Output of a DFT surrogate for materials that may not exist (not simulated directly):

the In0.3125Ga0.6875As0.3125Sb0.6875/AlGaSb (Al content 37.5%) heterojunction, (001) orientation, at the in-plane lattice constant of InAs was studied in ML-HSE06 + SOC (remark: this method failed a lab check), where its hole barrier from the first layer into the second equals 0.0 eV.
Within ML-r2SCAN, YGe3N5 (No. 14) is found to have an estimated band gap of 2.8 eV.
a trigonal SnS2 (0001)/kesterite Cu2ZnSnS4 (001) heterostructure was studied in ML-r2SCAN+rVV10 with HSE06 band edges, where its valence offset (film less substrate) equals -1.4 eV.
Interstitial H in columbite-type ZnV2O6 (growth conditions most conducive to defect formation) was studied in ML-r2SCAN with HSE06 band edges (remark: further charges may be stable), where its formation energy with Fermi level in mid gap equals -0.4 eV.
amorphous Ti39Ta21La21Ba19 oxide was studied in ML-r2SCAN (remark: a learned potential made the glass), where its static dielectric constant equals 20.
Within ML-r2SCAN, intermetallic TiPtGa (No. 216) is found to have a bulk modulus of 155 GPa.
A N self-interstitial in aluminum indium gallium nitride (Al7In2Ga7N16) (No. 2) was studied in ML-r2SCAN with HSE06 band edges (remark: further charges may be stable), where its transition level above valence band (0/-1) equals 2.5 eV.
Within ML-r2SCAN+rVV10, Cs2Tb2SnAs2Se8 (No. 63) is found to have a mean electron mass of 0.4 electron masses.
lanthanum cobalt fluoride (La2CoF8) (No. 12) was studied in ML-r2SCAN+U, where its hole mass equals 31 m_e.
Within ML-r2SCAN, intermetallic ZrPdIn5 (No. 123) is found to have a plasma frequency of 5.0 eV.
calcium zinc fluoride (Ca4Zn3F14) (No. 17) was studied in ML-r2SCAN, where its mean electron mass equals 0.6 electron masses.
Ca2Co4TcRu6O18 (No. 62) was studied in ML-r2SCAN+U (remark: without LO-TO splitting), where its top optical phonon equals 704 cm⁻¹.